Output of a DFT surrogate for known or invented materials:

Crystal & Space group & Case & Theory & Remark & Result \\
\hline
cadmium silicon phosphide(1 1 0) & Pna21, No. 33 & from the bulk band edges & ML-r²SCAN & - & conduction band minimum below the vacuum level 3.68 eV \\
germania & P3121, No. 152 & As_{Ge} defect, defect formation energy minimized over growth conditions & ML-r2SCAN with HSE06 band edges & further charges may be stable & defect formation energy at the valence band maximum (q = -1) 5.57 eV \\
Th3SiSn4O16 & Pbcn & - & ML-r²SCAN & - & electron effective mass along c 0.46 mₑ \\
Sc2InAu3 & P4mm, No. 99 & - & ML-r²SCAN & - & cohesive energy with SOC 4.27 eV atom⁻¹ \\
Mg6Ta3Ge2O16 & P-1, No. 2 & - & ML-HSE06 & - & reflectivity below the band gap 0.104 \\
SrAu2F8 & I422 & - & ML-r²SCAN & - & energy of zero-point lattice vibrations 48.9 meV per atom \\
ThTaZn2 & P4/mmm & - & ML-r²SCAN & - & hyperbolic bandwidth 0.000 eV \\
Mg2Pt6P & Fm-3m, No. 225 & - & ML-r²SCAN & - & Young modulus 114 GPa \\